rhombohedral AlZnSbS (R3m); ML-r2SCAN+rVV10; F$_{vib}$ including zero-point energy at 298 K: -14 meV atom⁻¹
monoclinic PbNa$_3$F$_7$ (Cm); ML-r2SCAN+rVV10; F$_{vib}$ including zero-point energy at 298 K: 1 meV atom⁻¹
triclinic CoLi$_6$Ba$_4$Sb$_3$O$_{16}$ (P1); ML-r²SCAN; F$_{vib}$ including zero-point energy at 298 K: 33 meV atom⁻¹
orthorhombic Li$_4$Te (Pmma); ML-r²SCAN; F$_{vib}$ including zero-point energy at 298 K: -1 meV atom⁻¹
orthorhombic BaRbPS$_4$ (Pnma); ML-r2SCAN+rVV10; F$_{vib}$ including zero-point energy at 298 K: -20 meV atom⁻¹
HoNi4Sn3Pd11 (P4/nmm); ML-r²SCAN; F$_{vib}$ including zero-point energy at 298 K: -34 meV atom⁻¹
tetragonal Ag$_4$La$_4$O$_4$Se$_3$S (P4mm); ML-r²SCAN; F$_{vib}$ including zero-point energy at 298 K: -28 meV atom⁻¹
orthorhombic GeErCuSe$_3$ (Pnma); ML-r²SCAN; F$_{vib}$ including zero-point energy at 298 K: -48 meV atom⁻¹
Mg5Cd5Se6S4 (Cc); ML-r2SCAN+rVV10; F$_{vib}$ including zero-point energy at 298 K: -25 meV atom⁻¹
tetragonal MgGa$_3$CoAs$_2$Rh$_8$ (P4/mmm); ML-r²SCAN; F$_{vib}$ including zero-point energy at 298 K: -18 meV atom⁻¹
K2PaTe6WAu2 (C2/m); ML-r2SCAN+rVV10; F$_{vib}$ including zero-point energy at 298 K: -69 meV atom⁻¹
orthorhombic PbRaSi$_2$O$_6$ (Cmcm); ML-r²SCAN; F$_{vib}$ including zero-point energy at 298 K: 42 meV atom⁻¹
ZnAuF6 (P21/c); ML-r²SCAN; F$_{vib}$ including zero-point energy at 298 K: 8 meV atom⁻¹
orthorhombic Cd$_2$ZnTm$_2$SrSiO$_9$ (Pnma); ML-r²SCAN; F$_{vib}$ including zero-point energy at 298 K: 28 meV atom⁻¹
AgCuGa2Te2Se2 (C2); ML-r2SCAN+rVV10; F$_{vib}$ including zero-point energy at 298 K: -45 meV atom⁻¹
trigonal MnCoTeO$_6$ (P$\bar{3}$1c); ML-r2SCAN+U; F$_{vib}$ including zero-point energy at 298 K: 58 meV atom⁻¹